formula; theory; remark; result
amorphous gallium-germanium-silicon-selenium (12 at.% Ga, 21 at.% Ge, 17 at.% Si and 50 at.% Se); ML-DFT-HSE06; a learned potential made the glass; estimated gap without tail states 2.06 eV
amorphous La-Si-Sr-O (cation ratio La:Si:Sr = 75:20:5); ML-DFT-r2SCAN; a learned potential made the glass; estimated gap with tail states 4.05 eV
amorphous Si34.7Sr1.9Mg1.9O37.4N23.9; ML-DFT-r2SCAN; a learned potential made the glass; estimated gap with tail states 3.48 eV
amorphous Si56Mg26Sc18 oxide; ML-DFT-r2SCAN; a learned potential made the glass; estimated gap with tail states 4.33 eV